# Estimates from a network trained on simulations for materials that may not exist (not first-principles results)

According to ML-r2SCAN, cubic Mg6MoGa (Pm-3, No. 200) has a states at Fermi level of 0.44 per eV per atom.